Learned estimates of DFT results for materials that may not exist (not simulated directly)

Task: estimate the ML-r2SCAN result for ErSc2Ga3Si(01-12) (P-3m1, #164).
Answer: energy of adsorption of CO (r²SCAN meta-GGA) -1.84 eV